{"formula": "monoclinic Zn2CdSe3", "sg": "Cc, monoclinic", "case": "(010) slab, from the bulk band edges", "xc": "ML-r²SCAN+rVV10", "ionisation energy [eV]": 5.92}
{"formula": "rhombohedral Al3InO6", "sg": "R3, rhombohedral", "case": "(0001) slab, from the bulk band edges", "xc": "ML-HSE06", "ionisation energy [eV]": 7.08}
{"formula": "Be5Sb2Te4", "sg": "I-4m2", "case": "(111) surface, from the bulk band edges", "xc": "ML-HSE06", "ionisation energy [eV]": 5.19}
{"formula": "orthorhombic HgBa2Sb2", "sg": "Ibam, orthorhombic", "case": "(110) slab, from the bulk band edges", "xc": "ML-HSE06", "ionisation energy [eV]": 2.76}
{"formula": "monoclinic Na2KFeC6N6", "sg": "P21/c, monoclinic", "case": "(10-1) slab, from the bulk band edges", "xc": "ML-HSE06", "ionisation energy [eV]": 8.09}
{"formula": "monoclinic AlRb3As2", "sg": "P21/c, monoclinic", "case": "(010) slab, from the bulk band edges", "xc": "ML-r²SCAN+rVV10", "ionisation energy [eV]": 2.15}
{"formula": "Ba12Sn16AuO45", "sg": "R-3m", "case": "(0001) surface, from the bulk band edges", "xc": "ML-r²SCAN", "ionisation energy [eV]": 4.41}
{"formula": "Mg5Se3S2", "sg": "C2", "case": "(110) surface, from the bulk band edges", "xc": "ML-r²SCAN+rVV10", "ionisation energy [eV]": 6.59}
{"formula": "Sr2BiGaO6", "sg": "I4/m", "case": "(110) surface, from the bulk band edges", "xc": "ML-r²SCAN", "ionisation energy [eV]": 5.09}
{"formula": "cubic FeNi31O32", "sg": "Pm-3m, cubic", "case": "(221) slab, from the bulk band edges", "xc": "ML-HSE06", "ionisation energy [eV]": 5.15}
{"formula": "monoclinic lanthanum zirconium oxide", "sg": "P21, monoclinic", "case": "(001) slab, from the bulk band edges", "xc": "ML-r²SCAN", "ionisation energy [eV]": 6.23}
{"formula": "monoclinic Mn3SrS4", "sg": "P2/c, monoclinic", "case": "(001) slab, from the bulk band edges", "xc": "ML-r²SCAN", "ionisation energy [eV]": 4.96}
{"formula": "hexagonal molybdenum dinitride", "sg": "P63/mmc, hexagonal", "case": "(0001) slab, from the bulk band edges", "xc": "ML-r²SCAN", "ionisation energy [eV]": 6.88}
{"formula": "orthorhombic NbTl3S4", "sg": "Fdd2, orthorhombic", "case": "(311) slab, from the bulk band edges", "xc": "ML-HSE06", "ionisation energy [eV]": 5.98}
{"formula": "orthorhombic TlCuSb2MoO7", "sg": "Fmm2, orthorhombic", "case": "(101) slab, from the bulk band edges", "xc": "ML-r²SCAN", "ionisation energy [eV]": 5.08}
{"formula": "cubic Cr4CoNiS8", "sg": "F-43m, cubic", "case": "(100) slab, from the bulk band edges", "xc": "ML-r²SCAN", "ionisation energy [eV]": 5.63}
{"formula": "triclinic Ge4SeO3", "sg": "P-1, triclinic", "case": "(-112) slab, from the bulk band edges", "xc": "ML-r²SCAN+rVV10", "ionisation energy [eV]": 5.14}
{"formula": "cubic SbIrTe", "sg": "P213, cubic", "case": "(111) slab, from the bulk band edges", "xc": "ML-HSE06", "ionisation energy [eV]": 5.42}
{"formula": "double perovskite WCoBa2O6", "case": "(111) slab, from the bulk band edges", "xc": "ML-r²SCAN+U", "ionisation energy [eV]": 4.25}
{"formula": "orthorhombic diyttrium trisulfide", "sg": "Pnma, orthorhombic", "case": "(110) slab, from the bulk band edges", "xc": "ML-r²SCAN+rVV10", "ionisation energy [eV]": 5.67}
{"formula": "tetragonal Mo2TaO6", "sg": "P-421m, tetragonal", "case": "(101) slab, from the bulk band edges", "xc": "ML-r²SCAN+U", "ionisation energy [eV]": 5.26}
{"formula": "orthorhombic stannic sulfide", "sg": "Pnnm, orthorhombic", "case": "(010) slab, from the bulk band edges", "xc": "ML-r²SCAN", "ionisation energy [eV]": 6.88}
{"formula": "monoclinic CaSr2GeS4", "sg": "P2/m, monoclinic", "case": "(111) slab, from the bulk band edges", "xc": "ML-r²SCAN+rVV10", "ionisation energy [eV]": 4.31}
{"formula": "monoclinic Na2CuN4O12", "sg": "P21/c, monoclinic", "case": "(011) slab, from the bulk band edges", "xc": "ML-r²SCAN", "ionisation energy [eV]": 7.00}